crystal & method & remark & barrier height Φ$_{Bn}$ [eV] \\
\hline
I4/mmm Pt2Si(101) on Pmc21 InGaN2(110) [wurtzite (10-10)] & ML-r2SCAN+rVV10 with HSE06 band edges & this method failed a lab check & 0.1 \\
Pnma NiGe(001) on Ibam SiS2(010) & ML-r2SCAN+rVV10 with HSE06 band edges & this method failed a lab check & 1.0 \\
Cs(100) [Im$\bar{3}$m]/AgScO$_{2}$(01$\bar{1}$2) [R$\bar{3}$m] stack & ML-r2SCAN+rVV10 with HSE06 band edges & this method failed a lab check & 0.5 \\
P-3m1 Ta2C(10-10) on Fddd Sc2Te3(001) & ML-r2SCAN+rVV10 with HSE06 band edges & this method failed a lab check & 0.2 \\